# Approximate values from a learned model for possibly hypothetical materials

ML-r²SCAN+rVV10 gives CaCrBi2Te2Se2 in Immm a cohesive energy of 3.41 eV/atom. ML-DFT-r2SCAN predicts that monoclinic ordered Cd₀.₅Mg₀.₅SnSb₂ in C2/c has a cohesive energy of 2.57 eV/atom. ML-r²SCAN+rVV10 gives tetragonal BaSr₂V₃InBi₂O₁₅ in P4̄b2 a cohesive energy of 5.53 eV/atom. ML-DFT-r2SCAN gives monoclinic ScWN₃ in Pc a cohesive energy of 6.41 eV/atom. ML-DFT-r2SCAN gives orthorhombic Fe₂ScBiO₆ in Imm2 a cohesive energy of 5.39 eV/atom. ML-DFT-r2SCAN gives orthorhombic Sr₂Ag₁₇ in Pmma a cohesive energy of 2.86 eV/atom. ML-DFT-r2SCAN gives triclinic Mn₄La₇Au in P1̄ a cohesive energy of 3.74 eV/atom. ML-r²SCAN+rVV10 predicts that Ge2CO6 in R-3 has a cohesive energy of 5.26 eV/atom. ML-DFT-r2SCAN predicts that NbTaMo14 in P4/mmm has a cohesive energy of 5.91 eV/atom. ML-r²SCAN+rVV10 predicts that monoclinic H₄N₄ in C2/c has a cohesive energy of 3.49 eV/atom. ML-DFT-r2SCAN gives triclinic Pd₃C₂ in P1̄ a cohesive energy of 5.36 eV/atom. ML-DFT-r2SCAN predicts that triclinic TaNb₂GeW in P1̄ has a cohesive energy of 6.81 eV/atom. ML-r²SCAN+rVV10 predicts that Mn4Co3Ag2Sb6Te25 in Imma has a cohesive energy of 3.02 eV/atom. ML-r²SCAN+rVV10 predicts that trigonal Ba₈FeIrPt₃ in P3̄m1 has a cohesive energy of 4.09 eV/atom. ML-DFT-r2SCAN predicts that triclinic CuAl₃TeO₄ in P1 has a cohesive energy of 5.54 eV/atom. ML-DFT-r2SCAN gives rhombohedral Sc₄Te in R3̄m a cohesive energy of 4.13 eV/atom. ML-r²SCAN+rVV10 gives rhombohedral Ba₅In₁₂Ge₃Bi₁₂P₃ in R3m a cohesive energy of 3.17 eV/atom. ML-r²SCAN+rVV10 gives trigonal Co₃MnS₄ in P3̄m1 a cohesive energy of 4.42 eV/atom. ML-DFT-r2SCAN predicts that hexagonal SrN₃Sn₂ in P6/mmm has a cohesive energy of 3.99 eV/atom. ML-DFT-r2SCAN gives Y5Sc5In2Se16 in R3 a cohesive energy of 4.90 eV/atom. ML-r²SCAN+rVV10 predicts that rhombohedral LaPb₂Bi₂ in R3̄m has a cohesive energy of 3.49 eV/atom. ML-r²SCAN+rVV10 gives monoclinic C₁₂H₁₄Cl₂I₄N₂Sr in P2₁/c a cohesive energy of 4.46 eV/atom. ML-r²SCAN+rVV10 gives rhombohedral CaZnIn₂Sb₂Te₂ in R3m a cohesive energy of 3.02 eV/atom. ML-DFT-r2SCAN predicts that cubic Y₃Te₃P in I4₁32 has a cohesive energy of 4.91 eV/atom. ML-r²SCAN+rVV10 gives monoclinic Ni₇H₈C₂₄S₁₄N₁₈ in C2/m a cohesive energy of 5.08 eV/atom. ML-DFT-r2SCAN predicts that monoclinic Fe₄Co₃Cu₉S₁₆ in Cc has a cohesive energy of 4.01 eV/atom. ML-DFT-r2SCAN predicts that tetragonal La₂Ni₄SiSb₃ in P4̄m2 has a cohesive energy of 4.64 eV/atom. ML-DFT-r2SCAN predicts that trigonal Sc₃RuRh₂ in P3̄m1 has a cohesive energy of 5.80 eV/atom. ML-DFT-r2SCAN gives Ca8Zn32Ga3Ge21 in F-43m a cohesive energy of 2.61 eV/atom. ML-DFT-r2SCAN gives cubic Sr₃LaAl₈ in F4̄3m a cohesive energy of 3.51 eV/atom. ML-DFT-r2SCAN gives Ni2Au2Zn3 in P-62m a cohesive energy of 3.04 eV/atom. ML-DFT-r2SCAN predicts that rhombohedral Pm₃NbCo₆Sb₂ in R3̄m has a cohesive energy of 4.62 eV/atom.